{"formula": "Cu₅Pt₄", "sg": "No. 139", "xc": "ML-r2SCAN", "lowest plasmon [eV]": 23}
{"formula": "Ti3Pt3Al8", "sg": "Immm", "xc": "ML-r2SCAN", "lowest plasmon [eV]": 18}
{"formula": "Cr₂CoSe₄", "sg": "No. 227", "xc": "ML-r2SCAN", "lowest plasmon [eV]": 20}
{"formula": "RuSn₂Ti₄Ta₃C₂", "sg": "No. 69", "xc": "ML-r2SCAN", "lowest plasmon [eV]": 19}